Machine-learning estimates, not calculations

ML-estimated HSE06 predicts that a complex of Zr-site Al and Hf-site Be (AlZr–BeHf) in ordered Hf0.5Zr0.5O2 (Pc, no. 7) (an ordered alloy) has a pair binding energy (energy released on pairing) for (Al_{Zr}–Be_{Hf})′′′ formed from Al_{Zr}′ + Be_{Hf}′′ of 0.03 eV.